Predictions of a model fitted to DFT for known or invented materials

SrBa2Te3 (space group Immm, No. 71) / ML-r²SCAN+rVV10 / electron band mass 0.37 m_e
Na4ZrTe4 (space group P42/nmc, No. 137) / ML-r²SCAN+rVV10 / electron band mass 2.00 m_e
DyY3S6 (space group P21/m) / ML-r²SCAN+rVV10 / electron band mass 0.70 m_e
AgLi2CrF6 (space group R3, No. 146) / ML-r²SCAN+U / electron band mass 4.2 m_e
C26H30Cl2F2N4O2Pd (space group P-1) / ML-r²SCAN+rVV10 / electron band mass 12.2 m_e
P2Te2O9 (space group Cc, No. 9) / ML-DFT-r2SCAN / electron band mass 2.8 m_e
PbHgBr2 (space group R-3m) / ML-r²SCAN+rVV10 / electron band mass 0.35 m_e
Sb2Cr4GeSe10 (space group P-1, No. 2) / ML-r²SCAN+rVV10 / electron band mass 1.09 m_e
RaGe2O4·2H2O (space group P21/c, No. 14) / ML-r²SCAN+rVV10 / electron band mass 0.97 m_e
ordered Al0.875Ga0.125P (space group P2/c, No. 13) / ML-r²SCAN+rVV10 / electron band mass 0.39 m_e
half-Heusler NbCoGe / ML-DFT-r2SCAN / electron band mass 0.71 m_e
Ba3Zr3Zn3SnSb6O22 (space group P-1, No. 2) / ML-DFT-r2SCAN / electron band mass 1.08 m_e
CdMnO2 (space group Fd-3m, No. 227) / ML-r²SCAN+U / electron band mass 0.225 m_e
KLiSrBr4 (space group P21/m, No. 11) / ML-r²SCAN+rVV10 / electron band mass 0.40 m_e
Ba2V5O8(AsO4)4 (space group Cm, No. 8) / ML-r²SCAN+U / electron band mass 6.0 m_e
C12H17PS3 (space group P21, No. 4) / ML-r²SCAN+rVV10 / electron band mass 5.0 m_e
RbTiAsS2 (space group P21, No. 4) / ML-r²SCAN, over all directions / electron band mass 1.70 m_e
TeB2O6 (space group Ibam, No. 72) / ML-DFT-r2SCAN / electron band mass 0.74 m_e
OsH2Br6 (space group C2/c, No. 15) / ML-r²SCAN+rVV10 / electron band mass 5.6 m_e
Fr2NaPbF6 (space group Fm-3m, No. 225) / ML-DFT-r2SCAN / electron band mass 2.8 m_e
Na6As4S9 (space group P3c1) / ML-DFT-r2SCAN / electron band mass 0.67 m_e
BaZn3GeN4 (space group Cm, No. 8) / ML-DFT-r2SCAN / electron band mass 0.202 m_e
Rb5GaCl8 (space group I-4m2) / ML-r²SCAN+rVV10 / electron band mass 0.65 m_e
Rb16Mg9Sn4Pb3 (space group P6422, No. 181) / ML-r²SCAN+rVV10 / electron band mass 0.32 m_e